Estimates for ideal, clean interfaces

Within estimated r2SCAN+rVV10, tetragonal Mo2N(001) with a monoclinic CuAl(001) overlayer is found to have a work of separation of 2.8 J/m².

hexagonal ZnS(0001)A [4H polytype] with a cubic Nb3Sn(111) overlayer was studied in estimated r2SCAN+rVV10 (remark: this method failed a lab check: work of separation), where its work of separation equals 2.5 J/m².

Within estimated r2SCAN+rVV10, Fddd Sc2S3(001) on P-3m1 ZrS2(0001) is found to have a work of separation of 0.37 J/m².

tetragonal PdHg(110) with a hexagonal La(0001) overlayer was studied in estimated r2SCAN+rVV10, where its work of separation equals 2.41 J/m².

tetragonal CoPt(001) with a hexagonal Ru(0001) overlayer was studied in estimated r2SCAN+rVV10, where its work of separation equals 4.91 J/m².

tetragonal ZnF2(100) with a tetragonal TiGa3(101) overlayer was studied in estimated r2SCAN+rVV10 (remark: this method failed a lab check: work of separation), where its work of separation equals 1.27 J/m².

Within estimated r2SCAN+rVV10, face-centered cubic Pt(111) with a cubic Ca(110) overlayer is found to have a work of separation of 3.61 J/m².

orthorhombic Ni2Si(101) with a cubic RuAl(111) overlayer was studied in estimated r2SCAN+rVV10, where its work of separation equals 4.66 J/m².

Within estimated r2SCAN+rVV10, Fm-3m Au(100) on P4/nmm LaSF(101) (remark: this method failed a lab check: work of separation) is found to have a work of separation of 1.05 J/m².

Within estimated r2SCAN+rVV10, I4/mmm HfH2(101) on Pm-3m ScPt(111) is found to have a work of separation of 2.25 J/m².

NaCl-type TbAs(100) with a tetragonal Co2B(211) overlayer was studied in estimated r2SCAN+rVV10, where its work of separation equals 2.31 J/m².

Within estimated r2SCAN+rVV10, rhombohedral Sr3P2O8(0001) with a full-Heusler Co2FeAl(100) overlayer (remark: this method failed a lab check: work of separation) is found to have a work of separation of 0.64 J/m².

Zn(0001) on PdSi(011) (MnP structure) was studied in estimated r2SCAN+rVV10 (remark: this method has passed no lab check, and failed one on pairs that react), where its work of separation equals 1.71 J/m².

Within estimated r2SCAN+rVV10, orthorhombic Cr3C2(100) with an orthorhombic YGe3(010) overlayer is found to have a work of separation of 3.83 J/m².

Within estimated r2SCAN+rVV10, cubic Ba3SnO(110) with a β-Co(110) overlayer is found to have a work of separation of 1.37 J/m².

cubic HfC(100) with a CrB-type TaB(001) overlayer was studied in estimated r2SCAN+rVV10, where its work of separation equals 3.01 J/m².

Within estimated r2SCAN+rVV10, Zn(0001) on MgF2(110) (rutile structure) (remark: this method failed a lab check: a work of adhesion's change between two substrates) is found to have a work of separation of 0.34 J/m².

Within estimated r2SCAN+rVV10, anosovite-type Ta3N5(001) with a B2 NdHg(110) overlayer (remark: this method failed a lab check: work of separation) is found to have a work of separation of 2.58 J/m².

Pm-3m TmAu(100) on Cmcm La3TaO7(100) was studied in estimated r2SCAN+rVV10 (remark: this method failed a lab check: work of separation), where its work of separation equals 1.39 J/m².

Within estimated r2SCAN+rVV10, Ni(001)/Co2Si-type Ni2Si(101) (remark: this method has passed no lab check, and failed one on pairs that react) is found to have a work of separation of 4.44 J/m².

cubic Mg2Sn(110) with a P-Ti3AlC(110) overlayer was studied in estimated r2SCAN+rVV10 (remark: this method failed a lab check: work of separation), where its work of separation equals 2.34 J/m².

monoclinic BaBiO3(001) with an orthorhombic Na2PtO2(011) overlayer was studied in estimated r2SCAN+rVV10, where its work of separation equals 1.1 J/m².

tetragonal Zr2Si(101) with a hexagonal PtSb(10-11) overlayer was studied in estimated r2SCAN+rVV10, where its work of separation equals 3.34 J/m².

Pd(001)/rock salt-type MgO(001) was studied in estimated r2SCAN+rVV10 (remark: this method failed a lab check: a work of adhesion's change between two substrates), where its work of separation equals 1.04 J/m².